compound, space group, system, theory, remark, result
orthorhombic Zr2WO4(PO4)2, -, N_{O}, ML-r²SCAN with HSE06 band edges, further charges may be stable, trap level Et − Ev (-1/0) 2.03 eV
Ti3Zn2In2, Cmmm, (010) surface, ML-RPBE, -, vacuum work function 4.31 eV
Cs2Ge10Te2Se9, "Pmm2, orthorhombic", -, ML-r2SCAN, -, modulus of rigidity 13.2 GPa
BaTaNbO6, P-1, "O migration by the vacancy mechanism, charge: 3, path: the easiest", ML-HSE06 on a learned potential's paths, -, activation barrier for hopping 0.74 eV
(001)-oriented InLa3Te2 surface, "Immm, orthorhombic", -, an ML model of the study of adsorption in HSE06+D4 (starting from r²SCAN's structures), -, HSE06+D4 adsorption energy of hydrogen -0.45 eV
C, P63/mmc, dilute Sc solute, ML-r²SCAN+rVV10, -, enthalpy of dissolution of the solute from its elemental form 5.05 eV
amorphous As66Sr34 oxide, -, -, ML-r2SCAN, a learned potential made the glass, formation energy -2.29 eV per atom
Ru3Zn, P63/mmc, -, ML-r2SCAN, -, compression modulus 254 GPa
TlSrP3O9, "P-1, triclinic", -, ML-r2SCAN, -, compression modulus 36.8 GPa
ErY2CuO6, "P2_1/m, monoclinic", for T = 300 K, ML-r2SCAN, -, lattice contribution to thermal conductivity in the isotopically pure limit 5.1 W/(m·K)
CuAu(101) on top of Ca-terminated CaTiO3(010) (orthorhombic perovskite type), -, -, ML-r²SCAN+rVV10, this method failed a lab check, separation work 0.89 J/m²
(130)-oriented NdZn2Cu surface, "Cmcm, orthorhombic", -, ML-r2SCAN, -, vacuum work function 3.56 eV
ordered Al0.75Ga1.25O3, "Ia-3d, cubic", "Si_{Al}, under the most favorable growth conditions for the defect", ML-r²SCAN with HSE06 band edges, further charges may be stable, formation energy with the Fermi level at midgap -0.11 eV
crystalline HfCuN2/Al2O3 interface, -, -, ML-r2SCAN, a learned potential made the glass, work of separation with slabs frozen at the interface geometry 1.90 J/m²
Pnnm PtO2(110) on I-42d CuPN2(101), -, -, ML-r²SCAN+rVV10, this method failed a lab check, ideal work of separation (W_sep) 2.16 J/m²
Ba2La2GeS3, "Pmma, orthorhombic", -, ML-PBEsol, -, compression modulus 55 GPa
Tb0.6In0.4O1.5 on InP, -, -, ML-r²SCAN with hybrid band edges, a learned potential made the glass; this method failed a lab check; 4f levels left out, conduction band offset (Tb0.6In0.4O1.5 relative to InP) 0.88 eV
Mn3ZrNi2, "P4/mmm, tetragonal", -, ML-r2SCAN, -, predicted Eg 0.00 eV
ordered Sc0.5Al0.5MnZrN3, "P2_1/m, monoclinic", -, ML-r2SCAN, -, E_f -1.43 eV per atom
BaBi2O4, C2/c, (10-1) surface, ML-r²SCAN+U, -, ionization energy 5.05 eV
"LaZn5/Si(111) interface, with interfacial Cl", -, -, ML-r2SCAN, -, energy per unit interface area 0.08 J/m²
CaTiO3(100) [Pnma]/B(10-11) [R-3m] stack, -, -, ML-r²SCAN+rVV10 with HSE06 band edges, -, Ev(CaTiO3) - Ev(B) -3.54 eV
"BaMoO3(100) [Pm-3m] on NdSb(100) [Fm-3m], coincidence cell 2", -, -, ML-r²SCAN+rVV10, this method failed a lab check, ideal work of separation (W_sep) 1.25 J/m²
VFe4Ga, "Cmmm, orthorhombic", -, "ML-r²SCAN, quasi-harmonic to first order", -, mean linear thermal expansion coefficient at room temperature from r2SCAN 11.6 10⁻⁶/K
Li5AlSi2O8, "P2_1, monoclinic", -, ML-r2SCAN, -, compression modulus 87 GPa
BaMgV2F12, "P2_1/m, monoclinic", -, ML-r²SCAN+U, -, effective mass (holes) 25.8 m_0
Ta2O5(100) [C2/c] on BaMg2P2(10-11) [P-3m1], -, -, ML-r²SCAN+rVV10, this method failed a lab check, ideal work of separation (W_sep) 0.80 J/m²
Ti6In2Ni2OsRu, "P4/mmm, tetragonal", -, ML-r2SCAN, -, free-carrier plasma frequency 2.39 eV
amorphous Sb49W15As14Te22, -, -, ML-r²SCAN with HSE06's shift, a learned potential made the glass; this method failed a lab check, predicted Tauc band gap 0.62 eV
"junction between Al0.4375In0.5625As and Ga0.125In0.875As, pseudomorphic on InP(001)", -, -, ML-HSE06 with spin–orbit coupling, this method failed a lab check, Ec(In0.875Ga0.125As) - Ec(In0.5625Al0.4375As) -0.59 eV
Li3Sb12Te14Se7, P2/m, -, ML-r²SCAN+rVV10, -, free-carrier plasma frequency 1.81 eV
Al0.72Si0.23P0.05O0.92N0.5 glass, -, -, ML-r²SCAN+rVV10, a learned potential made the glass, E-modulus 174 GPa